Properties predicted by machine learning for possibly hypothetical materials (not calculations).

With ML-DFT-r2SCAN, we obtain for Hf6ZnIn (space group Pm-3) a Debye temperature (ΘD) of 276 K.
Calculations on Sr8Cu16AgAu3N12 (space group P-4m2) with ML-DFT-r2SCAN yield a reflectance dip wavelength of 511 nm.
Calculations on Co2PtS4 (space group Fd-3m) with ML-DFT-r2SCAN yield a longitudinal acoustic velocity of 5.2 km s⁻¹.
With ML-r²SCAN+U+rVV10, we obtain for K3Am2TiV2Cl15 (space group P63/mmc) (T = 300 K) a lattice thermal conductivity of a polycrystal with 100 nm grains of 0.5 W/mK.
Calculations on Rb7Ta3Mn21N9 (space group P21/m) with ML-DFT-PBEsol yield an energy of the lowest non-ferromagnetic order relative to the ferromagnetic state of -30 meV per magnetic atom.
Calculations on tetragonal Bi2O2Se (101) deposited on cubic GaSb (110) with ML-r²SCAN+rVV10 yield an interface dipole (ID) of -1.0 eV.
With ML-DFT-r2SCAN, we obtain for Ca16ZnIn7SiN7 (space group P63/mmc) an absorptive part of the interband relative permittivity at 2 eV of 11.
Calculations on Zn0.4375Cd0.5625Se/In0.625Al0.3125Ga0.0625As on GaAs(001) with ML-HSE06+SOC yield a predicted Eg(first layer) of 1.6 eV.
Calculations on the Au (111)–rutile-type RuO2 (101) interface with ML-r²SCAN+rVV10 (remark: this method failed a lab check) yield a work of adhesion (capped at twice the metal surface energy) of 1.1 J m⁻².
With ML-DFT-r2SCAN, we obtain for Y3Mg3IrPdAg (space group P-6) an absorptive part of the interband relative permittivity at 1.25 eV of 26.
With ML-r²SCAN+U, we obtain for Y2V3O9 (space group P21) a bulk modulus of 172 GPa.
Calculations on Ag2Mg2Si2O7 (space group P-31m) with ML-DFT-r2SCAN yield an Eg (r2SCAN, no SOC) of 2.3 eV.
Calculations on InNi10BTeN (space group P4/mmm) with ML-DFT-r2SCAN yield a plasma frequency along the direction where it is highest of 2.8 eV.
With ML-DFT-r2SCAN, we obtain for La4Ru2Pd (space group I-42d) a Pugh's ratio B/G of 4.0.
With ML-r²SCAN+rVV10 shifted to the HSE06 gap, we obtain for C8H20Ga2O2 (space group P-1) a predicted E_onset − Eg of 0.15 eV.
With ML-r²SCAN with HSE06's shift, we obtain for amorphous (SnO2)0.39(GeO2)0.29(ZnO)0.23(SiO2)0.09 (remark: a learned potential made the glass; this method failed a lab check) a RI at 633 nm of 1.91.